* SiO2/HfO2 (amorphous, oxide dipole layer with Ra/Yb = 75/25): ML-r2SCAN (remark: a learned potential made the glass; this method failed a lab check; the HfO2 is largely crystalline) threshold voltage shift -0.982 V
* β-Ga2O3(001) with a Sc5Sn3 overlayer: ML-r²SCAN with HSE06 band edges (remark: this method failed a lab check) barrier height Φ_Bn -0.09 eV
* palladium gold silicide (Pd3Au2Si) (#65): ML-r2SCAN estimated band-gap energy 0.00 eV
* magnesium iron tin oxide (MgFeSnO4) (#74), at a temperature of 300 K: ML-r²SCAN+U lattice thermal conductivity without isotope scattering 18.3 W m-1 K-1
* Bi (#12), Mn in dilute solid solution: ML-r²SCAN+rVV10 enthalpy of dissolution of the solute from its elemental form 0.73 eV
* Al3SbP2 (#113): ML-HSE06 estimated band-gap energy 1.39 eV
* Ge(110) with a Sc3FeC4 overlayer: ML-r2SCAN areal energy density of the interface 0.06 J/m^2
* Ti7MoN8 (Fm-3m), N migration by the vacancy mechanism, path: the easiest: ML-r²SCAN on a learned potential's paths diffusion barrier 3.37 eV
* TiO2(110) [P42/mnm]/cubic Sc2O3(100) interface: ML-r²SCAN+rVV10 with HSE06 band edges VBO (TiO2 − Sc2O3) 0.32 eV
* Nb6GaC4 (Cmcm): ML-r2SCAN plasma frequency 3.05 eV
* tantalum selenide (Ta2Se) (#12), (11-2) slab: ML-RPBE E_ads of OH (RPBE) -0.89 eV
* Dy2CoNi intermetallic (#225): ML-r2SCAN ΔH_f -0.25 eV atom⁻¹
* P2Se2O9 (#9): ML-r2SCAN (remark: without LO-TO splitting) highest phonon wavenumber at q = 0 (without LO–TO splitting) 1177 cm-1
* Cd0.125Mg0.875S0.5Se0.5/Zn0.1875Mg0.8125S0.3125Se0.4375Te0.25 heterojunction, pseudomorphic on Zn0.3125Mg0.6875Se(001): ML-HSE06 with spin–orbit coupling (remark: this method failed a lab check) VBO (Cd0.125Mg0.875S0.5Se0.5 − Zn0.1875Mg0.8125S0.3125Se0.4375Te0.25) -0.86 eV
* lithium indium telluride (LiInTe2) (#115), (112) slab, from the bulk band edges: ML-r²SCAN+rVV10 E_vac − E_VBM 5.65 eV
* La4RhAu (P4/mcc), neutral Rh vacancy, Rh-rich: ML-r2SCAN E_f 2.10 eV